In place of calculations or measurements, all entries below give a machine-learned model's estimate of what the named method would yield. Some random noise has been added.

The ML-predicted r²SCAN+rVV10 result for the relaxed work of adhesion of the Ag(001)/CoSi2(111) (fluorite structure) stack with a sheet density of 3.1e14 hydrogen atoms per cm² between the layers (remark: this method has passed no lab check, and failed one on pairs that react) is 2.08 J m⁻².
Method: ML-predicted r²SCAN+rVV10; property: relaxed work of separation (cost per unit area of detaching the film, with the impurity on the more favourable face); structure: Ti-terminated Ti2AlN(0001) (211 MAX structure) coated with Ta(110), with manganese at a dose of 1.3e15 cm^-2 at the boundary (remark: this method has passed no lab check, and failed one on pairs that react); value: 5.3 J m⁻².
ML-predicted r2SCAN puts the relaxed interfacial work of separation for Ta-terminated TaN(0001) (tungsten carbide structure) covered first with hydrogen at a dose of 1.1e15 cm^-2 and then with W(110) (remark: not checked against measurements) at 3.9 J m⁻².
ML-predicted r²SCAN+rVV10 predicts the relaxed work of adhesion for an interface holding carbon at an areal density of 6.6 nm^-2 between Ag(111) and Ti-terminated Ti5Si3(10-11) (Mn5Si3 structure) (remark: this method has passed no lab check, and failed one on pairs that react) to be 1.5 J m⁻².
The ML-predicted r²SCAN+rVV10 value of the separation energy per unit area (after relaxation, impurity kept on the side that minimizes the energy) for an overlayer of Pb(111) on NaCl(110) (rock salt structure) with oxygen at an areal density of 2.7 nm^-2 at the buried interface (remark: this method failed a lab check: a work of adhesion's change between two substrates) is about 0.4 J m⁻².
Density functional theory with ML-predicted r2SCAN puts the work of adhesion (energy per area to part the interface into relaxed surfaces, leaving the impurity where the energy is lower) for the Co(0001)/MgWO4(010) (wolframite structure) stack with 5.8 atoms of hydrogen per square nanometre between the layers (remark: not checked against measurements) at about 0.4 J m⁻².
Density functional theory with ML-predicted r²SCAN+rVV10 puts the work of adhesion (energy per area to part the interface into relaxed surfaces, leaving the impurity where the energy is lower) for the Ag(111)-on-SiO2(111) (α-cristobalite structure) interface carrying 1.2e15 fluorine atoms per square centimetre (remark: this method failed a lab check: a work of adhesion's change between two substrates) at 0.80 J m⁻².
If ML-predicted r²SCAN+rVV10 is used for an interface holding an amount of hydrogen equivalent to 2/3 ML between AgMg(110) and MoB2(10-14) (rhombohedral MoB2 structure) (remark: this method has passed no lab check, and failed one on pairs that react), the resulting relaxed film-substrate work of separation is 1.33 J m⁻².
With the ML-predicted r²SCAN+rVV10 functional, the work of separation after relaxation for the Zn(0001)/Li2O(110) (antifluorite structure) stack with boron impurities at 1.2e15 cm⁻² between the layers (remark: this method failed a lab check: a work of adhesion's change between two substrates) works out to 1.0 J m⁻².
Question: For NiAl(110) on BeAl2O4(100) (olivine structure) with boron at an areal density of 3.1 nm^-2 between them (remark: not checked against measurements), what is the film-substrate work of separation (including relaxation, with the impurity remaining on the surface where it is more stable) in ML-predicted r2SCAN? Answer: 1.4 J m⁻².
